{"formula": "MgGeAsP", "sg": "I212121", "xc": "ML-r2SCANh", "static dielectric constant": 10.7}
{"formula": "Li2B3C2N", "sg": "Cmcm", "xc": "ML-r²SCAN", "static dielectric constant": 11.2}